# Properties predicted by machine learning (not simulated directly)

When Ti4Be2Tc6B15 (space group C2/m) is calculated with ML-PBEsol, the net magnetization is 0.000 μB/atom.